Output of a DFT surrogate for known or invented materials (not calculations).

YMgNi2Ge2 in P-3m1 was studied in ML-r²SCAN, where its ΔEf equals -0.6 eV/atom.

Within an ML model of a dielectric-dependent hybrid + SOC, the interface of β-(AlxIn1−x)2O3 (x = 0.75) with β-(AlxGa1−x)2O3 (x = 0.625) grown on β-Ga2O3(001) (remark: this method failed a lab check) is found to have a barrier height for holes going from β-Al1.5In0.5O3 to β-Al1.25Ga0.75O3 of -0.1 eV.